Machine-learning estimates, not calculations

monoclinic HfO2, complex of a single Mn atom replacing Hf and B at a site normally held by Hf at nearest-neighbour separation by surrogate HSE06 (remark: shallow levels aren't counted) → energy of the 0/-1 transition above the valence band top 1.55 eV